Neural-network predictions for real and hypothetical materials:

Formula & Functional & Remark & Unrelaxed work of separation [J/m²] \\
\hline
amorphous HfO₂ with a MnTa metal gate & ML-r²SCAN & a learned potential made the glass & 3.3 \\
amorphous ZrO₂ with an AuTi metal gate & ML-r²SCAN & a learned potential made the glass & 3.0 \\